Calculated results with some random noise added

approximate HSE06 run on ordered Hf0.5Zr0.5O2 in No. 7, F-for-O substitution adjacent to H in an interstitial position, an ordered alloy finished: binding energy E_b (positive = bound) for F_O (q = +1) + H_i (q = +1) -> (F_O–H_i) (q = +2) = -0.34 eV
approximate HSE06 run on 2H-AlN, Be-for-Al substitution adjacent to a Sc-for-Al substitution finished: binding energy E_b (positive = bound) for Be_Al (q = 0) + Sc_Al (q = 0) + h⁺ -> (Be_Al–Sc_Al) (q = +1) = 0.01 eV
approximate HSE06 run on c-BN, Be-for-B substitution adjacent to a missing N atom (remark: v_N can rearrange into a lower defect) finished: binding energy E_b (positive = bound) for neutral defects = 5.73 eV
approximate HSE06 run on alpha-Al2O3, C-for-O substitution adjacent to a Si-for-Al substitution finished: binding energy E_b (positive = bound) for C_O (q = +2) + Si_Al (q = +1) -> (C_O–Si_Al) (q = +3) = -0.44 eV
approximate HSE06 run on InGaZnO4 in No. 10, Zn-on-Ga antisite adjacent to a Zn-on-Ga antisite, an ordered alloy finished: binding energy E_b (positive = bound) for Zn_Ga (q = -1) + Zn_Ga (q = 0) -> (Zn_Ga–Zn_Ga) (q = -1) = -0.39 eV
approximate HSE06 run on 2H-WS2 in No. 194, Mo-for-W substitution adjacent to a missing S atom finished: binding energy E_b (positive = bound) for Mo_W (q = 0) + v_S (q = -1) -> (Mo_W–v_S) (q = -1) = 0.05 eV
approximate HSE06 run on monoclinic HfO2 in No. 14, C-for-O substitution adjacent to a Si-for-Hf substitution finished: binding energy E_b (positive = bound) for C_O (q = -2) + Si_Hf (q = 0) -> (C_O–Si_Hf) (q = -2) = 1.36 eV
approximate HSE06 run on 4H-SiC, Sc-for-Si substitution adjacent to a missing Si atom (remark: Sc_Si–v_Si(0) can rearrange into a lower defect; the host may rearrange around Sc_Si–v_Si(0); Sc_Si–v_Si can rearrange into a lower defect; v_Si can rearrange into a lower defect) finished: binding energy E_b (positive = bound) for Sc_Si (q = 0) + v_Si (q = 0) -> (Sc_Si–v_Si) (q = 0) = 1.12 eV
approximate HSE06 run on rhombohedral LaAlO3, N-for-O substitution adjacent to a missing La atom finished: binding energy E_b (positive = bound) for Fermi energy at mid-gap = -0.65 eV
approximate HSE06 run on α-quartz GeO2, Al-for-Ge substitution adjacent to a N-for-O substitution finished: binding energy E_b (positive = bound) for Al_Ge (q = 0) + N_O (q = 0) -> (Al_Ge–N_O) (q = 0) = 1.28 eV
approximate HSE06 run on Cu2O in Pn-3m, N on O's site next to interstitial H finished: binding energy E_b (positive = bound) for neutral defects = 2.13 eV
approximate HSE06 run on diamond cubic Si, substitutional Bi impurity adjacent to a substitutional N impurity finished: binding energy E_b (positive = bound) for neutral defects = 1.7 eV
approximate HSE06 run on α-quartz SiO2 in No. 154, C-for-Si substitution adjacent to a N-for-O substitution (remark: C_Si–N_O(+2) has rearranged away from the named sites) finished: binding energy E_b (positive = bound) for Fermi energy at the valence band edge = 1.76 eV
approximate HSE06 run on monoclinic ZrO2 in P21/c, Ga on Zr's site next to Sc on Zr's site (remark: the host may rearrange around Ga_Zr–Sc_Zr(0)) finished: binding energy E_b (positive = bound) for neutral defects = 1.36 eV
approximate HSE06 run on alpha-BeO, missing Be atom adjacent to H in an interstitial position finished: binding energy E_b (positive = bound) for v_Be (q = -2) + H_i (q = -1) -> (v_Be–H_i) (q = -3) = -1.14 eV
approximate HSE06 run on 2H-MoS2 in No. 194, Se-for-S substitution adjacent to a missing Mo atom finished: binding energy E_b (positive = bound) for Se_S (q = 0) + v_Mo (q = -1) -> (Se_S–v_Mo) (q = -1) = -0.36 eV